Estimated by a model fitted to DFT

surrogate r²SCAN+rVV10 gives the trigonal NiTe2 (0001)/tetragonal InGaAs2 (100) [zincblende (110)] interface (remark: this method failed a lab check: work of separation) a work of separation of 0.4 J/m². surrogate r²SCAN+rVV10 predicts that the monoclinic Pd7Se2 (10-1)/rhombohedral KLaO2 (10-14) interface (remark: this method failed a lab check: work of separation) has a work of separation of 1 J/m². surrogate r²SCAN+rVV10 predicts that the orthorhombic Nb2B3 (010)/cubic CdSe (110) interface (remark: this method failed a lab check: work of separation) has a work of separation of 2.1 J/m². surrogate r²SCAN+rVV10 predicts that the orthorhombic VB (010)/hexagonal SrAs (10-10) interface (remark: this method failed a lab check: work of separation) has a work of separation of 2.3 J/m². surrogate r²SCAN+rVV10 predicts that the Ti-ended Ti5Si3 (10−11)/Rh (111) interface (remark: this method has passed no lab check, and failed one on pairs that react) has a work of separation of 5.2 J/m². surrogate r²SCAN+rVV10 predicts that the cubic FeRh (100)/NaCl-type TbAs (100) interface has a work of separation of 3.1 J/m². surrogate r²SCAN+rVV10 predicts that the cubic LiZn (110)/rhombohedral LiPb (11-20) interface has a work of separation of 1.4 J/m². surrogate r²SCAN+rVV10 predicts that the hexagonal Sm (0001)/cubic Rb2PtCl6 (111) interface (remark: this method failed a lab check: work of separation) has a work of separation of 2 J/m². surrogate r²SCAN+rVV10 gives Pnnm InS(010) on R-3m TlBiTe2(0001) a work of separation of 0.4 J/m². surrogate r²SCAN+rVV10 predicts that the Al-ended Ti2AlC (0001)/Zr (0001) interface (remark: this method has passed no lab check, and failed one on pairs that react) has a work of separation of 3.4 J/m². surrogate r²SCAN+rVV10 gives Fd-3m LaRh2(110) on Pm-3m TmAu(110) a work of separation of 3 J/m². surrogate r²SCAN+rVV10 gives the α-Th (100)/H-phase Ti2AlN (0001) interface a work of separation of 3 J/m². surrogate r²SCAN+rVV10 gives the tetragonal Y2BiO2 (001)/orthorhombic ZrGeTe4 (010) interface (remark: this method failed a lab check: work of separation) a work of separation of 1.9 J/m². surrogate r²SCAN+rVV10 predicts that the cubic RuTe2 (111)/rhombohedral SmSI (0001) interface has a work of separation of 0.2 J/m². surrogate r²SCAN+rVV10 gives the cubic Ir (111)/tetragonal MoSi2 (110) interface a work of separation of 5.2 J/m². surrogate r²SCAN+rVV10 gives the tetragonal MgSiAs2 (101)/orthorhombic BaZnF4 (010) interface a work of separation of 0.6 J/m².